| crystal | space group | case | theory | result |
|---|---|---|---|---|
| Fe23Al6 intermetallic | #225 | (111) face | ML-r2SCAN | F adsorption energy (r2SCAN) -1.7 eV |
| ordered Zn0.5Mg0.5Te(010) surface | #33 | - | ML-r2SCAN | O adsorption energy (r2SCAN) 1.0 eV |
| Ba2PdPt | P-3m1 | (10-11) surface | ML-r2SCAN | S adsorption energy (r2SCAN) -2.4 eV |
| VCoB3 (vanadium cobalt boride) | #63 | (130) face | ML-RPBE | Ead of N using RPBE -0.6 eV |
| Pt3Te2Rh4(001) surface | #12 | - | ML-r2SCAN | adsorption energy of OH calculated with the r²SCAN functional 0.6 eV |
| CrRh2 intermetallic | #194 | (10-10) face | ML-r2SCAN | O adsorption energy (r2SCAN) -1.0 eV |
| BaAu2 intermetallic | #227 | (111) face | an ML model of the study of adsorption in HSE06 (starting from r²SCAN's structures) | HSE06 adsorption energy of H -0.4 eV |
| Mg3W2H18 (magnesium tungsten hydride) | #147 | (10-11) face | an ML model of the study of adsorption in HSE06 (starting from r²SCAN+rVV10's structures) | HSE06 adsorption energy of H 0.9 eV |
| Y3Pt8Nb intermetallic | #160 | (0001) face | ML-RPBE | DFT-RPBE OH adsorption energy -1.1 eV |
| LiScGa4Ni intermetallic | #6 | (110) face | ML-RPBE | Ead of H using RPBE -0.2 eV |
| Sm2Ni3Si5 (samarium nickel silicide) | #72 | (010) face | ML-RPBE | Ead of H using RPBE -0.2 eV |
| Cs2ZnZrSe4 (cesium zinc zirconium selenide) | #70 | (013) face | an ML model of the study of adsorption in HSE06+D4 (starting from r²SCAN+rVV10's structures) | energy change on oxygen adsorption using the HSE06 hybrid functional with Grimme's D4 dispersion 1.7 eV |
| V4SnC2As(0001) surface | #187 | - | an ML model of the study of adsorption in HSE06+D4 (starting from r²SCAN's structures) | energy change on sulfur adsorption using the HSE06 hybrid functional with Grimme's D4 dispersion -2.8 eV |
| La2CS(100) surface | #227 | - | ML-RPBE | Ead of O using RPBE -0.9 eV |
| MnFe4Al5 intermetallic | #123 | (001) face | ML-RPBE | Ead of H using RPBE -0.4 eV |
| Ti2CuBi3 intermetallic | #115 | (001) face | an ML model of the study of adsorption in HSE06 (starting from r²SCAN's structures) | HSE06 adsorption energy of S -0.9 eV |
| DyGa3 | Pnma | (001) surface | ML-RPBE | Ead of N using RPBE -0.2 eV |
| ordered WGe0.5Si1.5(001) surface | #74 | - | an ML model of the study of adsorption in HSE06 (starting from r²SCAN's structures) | HSE06 adsorption energy of H -0.6 eV |
| LiBaNbO4 (lithium barium niobium oxide) | #95 | (110) face | ML-RPBE | Ead of O using RPBE 2.4 eV |
| Fe4C (iron carbide) | #178 | (10-10) face | an ML model of the study of adsorption in HSE06 (starting from r²SCAN's structures) | energy of adsorption of CO from the Heyd–Scuseria–Ernzerhof (HSE06) functional -1.9 eV |
| Ti3Ga | Fm-3m | (100) surface | ML-r2SCAN | S adsorption energy (r2SCAN) -3.9 eV |
| Ti3CP | Cmcm | (130) surface | ML-r2SCAN | H adsorption energy (r2SCAN) -1.4 eV |
| Nb2BeSi (niobium beryllium silicide) | #11 | (012) face | ML-RPBE | Ead of H using RPBE -1.0 eV |
| ErAl6 intermetallic | #11 | (001) face | ML-RPBE | Ead of H using RPBE 0.0 eV |